# Properties predicted by machine learning (not calculations)

1. Au₆Se₁₇WZr₂ [P1, triclinic]: ML-r2SCAN+rVV10 Drude plasma frequency 0.62 eV
2. GeLaP₂Pt₄ [P4/nmm, tetragonal]: ML-DFT (r2SCAN) Drude plasma frequency 4.03 eV
3. NpPd₅Sn₂ [I4/mmm, tetragonal]: ML-DFT (r2SCAN) Drude plasma frequency 3.34 eV
4. SbTi₆Zn [P6̄m2, hexagonal]: ML-r2SCAN+rVV10 Drude plasma frequency 2.00 eV
5. Sc6N2PS3 [C2/m]: ML-DFT (r2SCAN) Drude plasma frequency 3.45 eV
6. B₄HfTi [P4mm, tetragonal]: ML-DFT (r2SCAN) Drude plasma frequency 3.94 eV
7. Fe2Zn [P-3m1]: ML-r2SCAN+rVV10, from the Fermi surface mean plasma frequency 6.67 eV
8. Au₅CrHfRh₅ [I4/mmm, tetragonal]: ML-DFT (r2SCAN) Drude plasma frequency 3.78 eV
9. Th4NiGe8 [Pmm2]: ML-DFT (r2SCAN) Drude plasma frequency 2.95 eV
10. ZrIrPtIn [I-4m2]: ML-DFT (r2SCAN) Drude plasma frequency 2.13 eV
11. Cr₂InMg₂Te₈ [Imm2, orthorhombic]: ML-r2SCAN+rVV10 Drude plasma frequency 1.48 eV
12. ZrSc2Co4W [I41/amd]: ML-DFT (r2SCAN) Drude plasma frequency 3.31 eV